Properties predicted by machine learning for materials that may not exist (not calculations).

[ML-DFT-r2SCAN] Ca2Mg8Ag (P4/mmm, tetragonal): compression modulus = 35.3 GPa